{"compound": "As₃AuO₁₆Y₄", "space_group": "P1", "method": "ML-hybrid DFT (HSE06)", "predicted band gap [eV]": 2.7}
{"compound": "Am₂N₆TaW", "space_group": "P2₁/c", "method": "ML-hybrid DFT (HSE06)", "predicted band gap [eV]": 0.0}
{"compound": "CsKS", "space_group": "Pnma", "method": "ML-hybrid DFT (HSE06)", "predicted band gap [eV]": 3.5}
{"compound": "K₂NiO₂", "space_group": "Cmc2₁", "method": "ML-hybrid DFT (HSE06)", "predicted band gap [eV]": 3.7}
{"compound": "B₆Gd₄O₁₅", "space_group": "C2/c", "method": "ML-hybrid DFT (HSE06)", "predicted band gap [eV]": 6.7}
{"compound": "As₂BaCaS₆Zn", "space_group": "P1", "method": "ML-hybrid DFT (HSE06)", "predicted band gap [eV]": 2.8}
{"compound": "Ga6Fe2SnS8", "space_group": "P-4m2", "method": "ML-hybrid DFT (HSE06)", "predicted band gap [eV]": 1.6}
{"compound": "BaLiPuTe₃", "space_group": "Cmcm", "method": "ML-hybrid DFT (HSE06)", "predicted band gap [eV]": 1.4}
{"compound": "CsTl5ZnFeO5", "space_group": "Cm", "method": "ML-hybrid DFT (HSE06)", "predicted band gap [eV]": 1.7}
{"compound": "Al₂₄CrIn₇N₃₂", "space_group": "Cm", "method": "ML-hybrid DFT (HSE06)", "predicted band gap [eV]": 2.3}
{"compound": "As₄Cu₆Ge₃S₁₂", "space_group": "P1", "method": "ML-hybrid DFT (HSE06)", "predicted band gap [eV]": 1.4}
{"compound": "O₈PbTe₂", "space_group": "P2₁/c", "method": "ML-hybrid DFT (HSE06)", "predicted band gap [eV]": 2.0}
{"compound": "C₁₀H₄N₂Se₂", "space_group": "P1̄", "method": "ML-hybrid DFT (HSE06)", "predicted band gap [eV]": 2.3}
{"compound": "Ba3Ti2O7", "space_group": "I4/mmm", "method": "ML-hybrid DFT (HSE06)", "predicted band gap [eV]": 3.4}
{"compound": "CsCd2Cl5", "space_group": "I4/mcm", "method": "ML-hybrid DFT (HSE06)", "predicted band gap [eV]": 4.5}
{"compound": "BMnO₅Y", "space_group": "P3c1", "method": "ML-hybrid DFT (HSE06)", "predicted band gap [eV]": 3.3}